Surrogate-model predictions

We ran ML-predicted HSE06 on the nearest-neighbour configuration of the F-on-O substitution and Ca on the Al sublattice in α-Al2O3 (space group R-3c) and found that its binding energy associated with Ca_Al(-1) + F_O(-1) → Ca_Al–F_O(-2) is 0.55 eV.